Surrogate-model predictions

| Compound | Symmetry | Case | Method | Remark | Result |
|---|---|---|---|---|---|
| polar orthorhombic hafnium oxide | Pca2$_1$, No. 29 | I$_{i}$ migration, q = -1 | surrogate hybrid DFT (HSE06) | - | migration barrier 1.12 eV |
| 4H-silicon carbide | - | complex formed by substitutional Nb on the C site and interstitial H (Nb$_{C}$–H$_{i}$) | ML-predicted hybrid DFT (HSE06) | shallow levels aren't counted | ε(0/2+) − E$_v$ 1.26 eV |